Properties predicted by machine learning for real and hypothetical materials:

When La(111) bonded to LaScO₃(010) (orthorhombic perovskite type) is calculated with ML-r2SCAN+rVV10 with HSE06 band edges, the electron barrier is 1.70 eV.

We ran ML-r2SCAN+rVV10 with HSE06 band edges on Os(0001) bonded to Sr₂TiO₄(001) (K2NiF4 type) and found that its electron barrier is 1.01 eV.

We ran ML-r2SCAN+rVV10 with HSE06 band edges on Ti(0001) bonded to AlF₃(112̄0) (rhombohedral trifluoride type) and found that its electron barrier is 3.15 eV.

When Co(0001) bonded to NaTaO₃(010) (orthorhombic perovskite type) is calculated with ML-r2SCAN+rVV10 with HSE06 band edges, the electron barrier is 0.40 eV.

When Na(110) bonded to GeO₂(0001) (quartz structure) is calculated with ML-r2SCAN+rVV10 with HSE06 band edges, the electron barrier is 0.14 eV.

We ran ML-r2SCAN+rVV10 with HSE06 band edges on Au(111) bonded to LaScO₃(010) (orthorhombic perovskite type) and found that its electron barrier is 3.99 eV.

When Ag(111) bonded to MgSiN₂(010) (β-NaFeO2 type) is calculated with ML-r2SCAN+rVV10 with HSE06 band edges, the electron barrier is 2.99 eV.

We ran ML-r2SCAN+rVV10 with HSE06 band edges on Cu₃Au(111) bonded to WO₃(1̄01) (monoclinic tungsten trioxide type) and found that its electron barrier is 0.03 eV.

We ran ML-r2SCAN+rVV10 with HSE06 band edges on TiN(001) bonded to Bi₂O₃(1̄01) (bismite type) and found that its electron barrier is 0.72 eV.

We ran ML-r2SCAN+rVV10 with HSE06 band edges on Rh(001) bonded to In₂O₃(110) (bixbyite structure) and found that its electron barrier is 0.00 eV.

We ran ML-r2SCAN+rVV10 with HSE06 band edges on Zn(0001) bonded to ScPO₄(100) (zircon type) and found that its electron barrier is 1.70 eV.

When Al(111) bonded to YAlO₃(010) (orthorhombic perovskite type) is calculated with ML-r2SCAN+rVV10 with HSE06 band edges, the electron barrier is 3.21 eV.

We ran ML-r2SCAN+rVV10 with HSE06 band edges on Pt₃Sn(111) bonded to BaO-terminated BaSnO₃(001) (cubic perovskite type) and found that its electron barrier is 0.26 eV.

We ran ML-r2SCAN+rVV10 with HSE06 band edges on Ba(110) bonded to BN(110) (zinc blende structure) and found that its electron barrier is 1.68 eV.

When CoAl(110) bonded to Si₃N₄(101̄0) (α-silicon nitride structure) is calculated with ML-r2SCAN+rVV10 with HSE06 band edges, the electron barrier is 3.92 eV.

We ran ML-r2SCAN+rVV10 with HSE06 band edges on Ir(111) bonded to Y₂Si₂O₇(110) (thortveitite type) and found that its electron barrier is 3.00 eV.